Machine-learning estimates, not calculations

sphalerite (ZnS), nearest-neighbor pair of a nitrogen atom at an interstitial site and a chlorine atom occupying a sulfur site by ML-estimated HSE06 => fixed-charge binding energy for Cl_S(+1) + N_i(+1) → Cl_S–N_i(+2) -0.4 eV
rutile SnO2 (P42/mnm), nearest-neighbour configuration of Re on the Sn sublattice and Si substituting for Sn by estimated HSE06 => binding energy of the +2 complex 0.36 eV
bixbyite Sc2O3, one La atom in place of a host Sc atom paired with N occupying one O site at nearest-neighbour distance by estimated HSE06 (remark: shallow levels aren't counted) => E(+4/+2) − E_VBM 1.28 eV
monoclinic HfO2 (P21/c), Li_Hf-Sr_Hf pair by ML-estimated HSE06 => binding energy (Fermi level at mid-gap) -0.89 eV